Surrogate-model predictions for real and hypothetical materials (not first-principles results):

Li4V2Zn2SeS5 (space group #6) was studied in ML-r2SCAN, where its conduction-band effective mass equals 1.9 m_0.
Within ML-HSE06, Nb on Hf's site in SrHfO3 (space group Pnma) (remark: further charges may be stable) is found to have an E(+/0) - E_VBM of 4.2 eV.
Within ML-HSE06, the (110) facet of Ag(OH)2I·2H2O (space group #15) (from the bulk band edges) is found to have an ionization potential of 6.4 eV.
Within ML-r²SCAN+rVV10, a-SiBaHfON (30.1 at.% Si, 8.9 at.% Ba, 3.4 at.% Hf, 21.3 at.% O and 36.3 at.% N) (remark: a learned potential made the glass) is found to have a mass per unit volume of 4.1 g/cm^3.
Within ML-r²SCAN+rVV10, the V_O^× defect in PbGd2NiO6 (space group #14) (O-rich growth conditions) is found to have a formation energy E_f of 2.8 eV.
a-As-Si-Se (32 at.% Si and 28 at.% Se, balance As) was studied in ML-r²SCAN with HSE06's shift (remark: a learned potential made the glass; this method failed a lab check), where its estimated Tauc gap energy E_T equals 1.6 eV.
Within ML-r²SCAN+rVV10 with HSE06 band edges, Ni(001) on a SrO(110) (rock salt structure) substrate is found to have an n-type barrier height of 1.7 eV.
The (10-10) surface of GeSi3C4 (space group P63mc) was studied in ML-r²SCAN+rVV10, where its ionization potential equals 5.4 eV.
Zr2MnNi3 (space group #194) was studied in ML-r2SCAN, where its E_f equals -0.4 eV per atom.
Ca(111) on a ZnTiO3(10−14) (ilmenite structure) substrate was studied in ML-r²SCAN+rVV10 with HSE06 band edges, where its n-type barrier height equals 0.8 eV.
Within ML-r2SCAN, YbRhGe (space group #186) is found to have a shear modulus of elasticity of 40 GPa.
Within ML-r2SCAN, a-SiLaON (27.9 at.% Si, 8.8 at.% La, 51.9 at.% O and 11.4 at.% N) (remark: a learned potential made the glass) is found to have a ΔE_form of -2.7 eV per atom.
Within ML-r2SCAN, Al2Ga2Fe3Sn (space group #64) is found to have a shear modulus of elasticity of 66 GPa.
Within ML-r2SCAN, a HfPd3/GaSb(110) Schottky contact is found to have a specific interfacial energy of 0.9 J/m².
Within ML-r²SCAN+U, lithium silicofluoride (Li2SiF6) (space group #164) is found to have a m_h* of 8 m_0.
Within ML-r2SCAN, Ir2Bi5As (space group C2/m) is found to have a B_0 of 42 GPa.
Within ML-r2SCAN, BaIr3Si2 (space group #191) is found to have an unscreened plasma frequency of 5.3 eV.
Within ML-r²SCAN+rVV10, amorphous titanium yttrium germanium oxide (Ti0.6Y0.3Ge0.1O1.85) (remark: a learned potential made the glass) is found to have a mass per unit volume of 4.4 g/cm^3.
the junction between Al0.125Ga0.875As0.8125P0.1875 and In0.375Ga0.625As0.3125P0.6875 grown on InAs(001) was studied in ML-HSE06 + SOC (remark: this method failed a lab check), where its conduction band lineup (second layer measured from the first layer) equals 0.0 eV.
Within ML-r²SCAN with HSE06 band edges, the Be_B defect in trilithium borate (Li3BO3) (space group #14) (growth conditions most conducive to defect formation) (remark: further charges may be stable) is found to have a formation energy for E_F in the middle of the band gap of -0.2 eV.
Sc4CBiSb (space group Cmcm) was studied in ML-r2SCAN, where its B_0 equals 81 GPa.
Within ML-r2SCAN, Nb5AlSb2 (space group #140) is found to have an unscreened plasma frequency of 3.1 eV.
The Si_i defect in MgBeSi2As4 (space group #82) was studied in ML-r²SCAN with HSE06 band edges (remark: further charges may be stable), where its E(+/0) - E_VBM equals 1.1 eV.
Within ML-r²SCAN+rVV10, CaPdF6(01-12) (R-3) grown on Y2SiO5(10-1) (C2/c) (remark: this method failed a lab check) is found to have a work of interfacial separation of 0.9 J/m².
Cu2SnO5 (space group #2) was studied in ML-r²SCAN+U (remark: without LO-TO splitting), where its top zone-centre optical mode equals 737 1/cm.
TlTaSi3O9 (space group P-6c2) was studied in ML-r2SCAN, where its E_f equals -2.9 eV per atom.
The (100) surface of Ca2NdBiO6 (space group P21/c) was studied in ML-r2SCAN (remark: 4f levels left out), where its ionization potential equals 5.3 eV.
The Cl_O defect in barium metaborate (BaB2O4) (space group #11) was studied in ML-HSE06 (remark: further charges may be stable), where its E(+/0) - E_VBM equals 4.8 eV.
Within an ML model of the study of adsorption in HSE06+D4 (starting from r²SCAN's structures), the (10-1) facet of Sr3BiO5 (space group #6) is found to have an energy of adsorption of OH from the D4-corrected HSE06 hybrid functional of 0.4 eV.
Within ML-r²SCAN+rVV10, the (100) facet of Sr2Pd3PtBi4 (space group #115) is found to have a workfunction of 3.9 eV.
The (102) facet of LaOC (space group #14) was studied in ML-r2SCAN, where its ionization potential equals 4.9 eV.
Within an ML model of a learned potential, a-SiYAlON (20.2 at.% Si, 15.3 at.% Y, 4.8 at.% Al, 37.6 at.% O and 22.1 at.% N) is found to have a density (d) of 3.9 g/cm^3.